Machine-learning estimates, not calculations

crystal	symmetry	case	method	result
4H-silicon carbide	-	C-on-Si antisite defect adjacent to a Sn-on-Si substitution	ML-predicted HSE06	binding energy (positive if they attract) (Fermi level at mid-gap) 0.19 eV
zinc telluride	-	Ge-on-Zn substitution adjacent to Be in an interstitial position	ML-HSE06	binding energy (positive if they attract) (Ge_Zn(0) + Be_i(+2) → Ge_Zn–Be_i(+2)) 0.48 eV
magnesium oxide	-	Sn-on-Mg substitution adjacent to a Zn-on-Mg substitution	ML-predicted HSE06	binding energy (positive if they attract) (Sn_Mg(-1) + Zn_Mg(-1) → Sn_Mg–Zn_Mg(-2)) 0.39 eV
gallium nitride	-	K-on-Ga substitution adjacent to a Ti-on-Ga substitution	surrogate HSE06	binding energy (positive if they attract) (between neutral defects) 2.73 eV
aluminum nitride	-	N-site vacancy adjacent to vanadium in an interstitial position	ML-estimated HSE06	binding energy (positive if they attract) (v_N(+1) + vanadium_i(+2) → v_N–vanadium_i(+3)) -0.26 eV
CuAu-I ordered In₀.₅Ga₀.₅As	#115	Ag-on-Ga substitution adjacent to a P-on-Ga substitution, modeled as an ordered alloy	estimated HSE06	binding energy (positive if they attract) (between neutral defects) 1.71 eV
α-quartz germania	#152	C-on-Ge substitution adjacent to Na in an interstitial position	ML-HSE06	binding energy (positive if they attract) (C_Ge(0) + Na_i(-1) → C_Ge–Na_i(-1)) 1.52 eV
wurtzite beryllium oxide	#186	Cu-on-Be substitution adjacent to a Sc-on-Be substitution	estimated HSE06	binding energy (positive if they attract) (Fermi level at mid-gap) 0.92 eV